These calculated values have been blurred a little, so none is exact

A strontium-on-hafnium substitution adjacent to a scandium-on-hafnium substitution (SrHf–ScHf) in ferroelectric orthorhombic HfO₂ was studied in approximate hybrid DFT (HSE06), where its binding energy of the complex for Sc_Hf⁻ + Sr_Hf⁰ → (Sc_Hf–Sr_Hf)⁻ (> 0 is attractive) equals 0.59 eV.